Neural-network predictions for known or invented materials (not first-principles results)

With ML-HSE06 on a learned potential's paths, we obtain for Ge vacancy diffusion in Ge2 Mo1 Ni1 O6 (Fm-3m) (ion charge: 2, path: the easiest) a migration barrier of 1.44 eV.

Calculations on Cr migration by the vacancy mechanism in HfNbCr4 (F-43m) (path: the easiest) with ML-r2SCAN on a learned potential's paths yield a migration barrier of 1.41 eV.